Machine-learning estimates, not calculations

silicon (Si), (Ge<sub>Si</sub> + Co<sub>Si</sub>) complex | ML-HSE06 | pairing energy for (Co<sub>Si</sub>–Ge<sub>Si</sub>)<sup>+</sup> formed from Co<sub>Si</sub><sup>+</sup> + Ge<sub>Si</sub><sup>0</sup> (positive if bound) 0.03 eV
tetragonal tin monoxide in P4/nmm, iron interstitial migration, 2+ charge state | estimated r2SCAN | migration barrier 0.67 eV
α-quartz SiO2 in P3221, interstitial Fe next to interstitial O | ML-estimated HSE06 | pairing energy for (Fe<sub>i</sub>–O<sub>i</sub>)<sup>-</sup> formed from Fe<sub>i</sub><sup>0</sup> + O<sub>i</sub><sup>-</sup> (positive if bound) 2.82 eV
monoclinic hafnium oxide, (Mn<sub>Hf</sub> + I<sub>O</sub>) complex | ML-estimated HSE06 | pairing energy for (I<sub>O</sub>–Mn<sub>Hf</sub>)<sup>6+</sup> formed from I<sub>O</sub><sup>5+</sup> + Mn<sub>Hf</sub><sup>+</sup> (positive if bound) 1.18 eV